Source of all values: a machine-learned model estimating the named method's output, not calculations or measurements. Some random noise has been added.

Checked the ML-estimated DFT-HSE06 Eb for neutral defects (> 0 is attractive) for a nearest-neighbor v(B)–As(B) pair in zinc blende boron nitride and got about 5.71 eV.
ML-estimated DFT-HSE06 binding energy (positive if they attract) (between neutral defects) for a nitrogen–bismuth defect pair (NO–BiSn) in rutile SnO2: 2.32 eV.
Within ML-estimated DFT-HSE06, the binding energy (isolated defects minus complex) for neutral pair from neutral constituents for a bismuth–sulfur defect pair (Bi_O–Sᵢ) in bixbyite indium(III) oxide comes to about 2.59 eV.
The ML-estimated DFT-HSE06 functional places the binding energy of the complex (energy released on pairing) for neutral defects for Br on S's site next to interstitial Au in 2H-MoS2 (P63/mmc) at 0.63 eV.
Method: ML-estimated DFT-HSE06; property: pair binding energy (positive if bound) for neutral pair from neutral constituents; structure: an aluminum interstitial adjacent to a palladium interstitial ($\mathrm{Al_{i}}$–$\mathrm{Pd_{i}}$) in cubic yttria (No. 206); value: 2.2 eV.
Here the E$_{b}$ (neutral pair from neutral constituents, energy cost of separating the pair) for a complex of an Y vacancy and a Sb-for-Y substitution in C-type Y$_{2}$O$_{3}$ is given by ML-estimated DFT-HSE06 as 5.95 eV.
The value we adopt for the ML-estimated DFT-HSE06 E_bind (neutral pair from neutral constituents, > 0 is attractive) of V_Si–Pdᵢ in HfSiO₄ (No. 141) is 8.84 eV.
Property: association energy (isolated defects minus complex) for neutral defects; system: a sodium–palladium defect pair (NaGa–PdGa) in zinc blende gallium(III) arsenide; ML-estimated DFT-HSE06 value: about 0.2 eV.
Applied to an As-on-Zr substitution complexed with Zn at an interstitial site (As_{Zr}–Zn_{i}) in ordered Hf0.5Zr0.5O2 (Pc, #7, an ordered alloy), ML-estimated DFT-HSE06 gives the binding energy (positive if they attract) (between neutral defects) as about 2.8 eV.
The ML-estimated DFT-HSE06 number for the pair binding energy for neutral pair from neutral constituents (isolated defects minus complex) of the (Pt_Ga–Ni_Ga) defect complex in GaAs is about 0.18 eV.
The short answer is that the ML-estimated DFT-HSE06 E_bind (energy released on pairing) for neutral defects for a sodium–vacancy defect pair (Na_i–V_O) in A-La2O3 is about 1.8 eV.
We consider the Au_{Al}-Ag_{Al} associate in B3 AlAs, for which the ML-estimated DFT-HSE06 binding energy of the complex (positive if bound) for neutral defects is 0.4 eV.
For the platinum–lanthanum complex (Pt(i)–La(Be)) in wurtzite BeO (P6_3mc), the ML-estimated DFT-HSE06 binding energy of the complex (neutral defects, positive means attraction) is about 1.97 eV.
